Estimates for ideal, clean interfaces

formula  method  remark  work of separation W_sep [J/m^2]
La(001) on LiAlO2(100) (γ-LiAlO2 structure)  ML-r²SCAN+rVV10  this method failed a lab check: a work of adhesion's change between two substrates  0.46
PrCuS2 (001) [P2_1/c] deposited on ZrO2 (110) [Pca2_1]  ML-r²SCAN+rVV10  -  1.09
Dy (10-10) [P6_3/mmc] deposited on ScPt3 (100) [Pm-3m]  ML-r²SCAN+rVV10  -  4.29
SrIn2P2 (0001) [P6_3/mmc] deposited on CaIn2P2 (0001) [P6_3/mmc]  ML-r²SCAN+rVV10  -  2.79
I4/m Ti5Se4(100) on P-3m1 NiTe2(0001)  ML-r²SCAN+rVV10  -  0.53
Rh2P (110) [Fm-3m] deposited on NaCl (100) [Fm-3m]  ML-r²SCAN+rVV10  this method failed a lab check: work of separation  0.44
TiAl3 (112) [I4/mmm] deposited on CuBSe2 (101) [I-42d]  ML-r²SCAN+rVV10  this method failed a lab check: work of separation  1.79
Re (10-11) [P6_3/mmc] deposited on Cu3Ge (001) [Pmmn]  ML-r²SCAN+rVV10  -  4
In(101) on IrSi(011) (MnP structure)  ML-r²SCAN+rVV10  this method has passed no lab check, and failed one on pairs that react  1.87
Ir (111) on a Ti2N (110) (anti-rutile type) substrate  ML-r²SCAN+rVV10  this method has passed no lab check, and failed one on pairs that react  4.46
P4132 Mo3Al2C(110) on P41212 SiO2(100)  ML-r²SCAN+rVV10  this method failed a lab check: work of separation  2.93
Rh2P (110) [Fm-3m] deposited on YOF (0001) [R-3m]  ML-r²SCAN+rVV10  this method failed a lab check: work of separation  0.39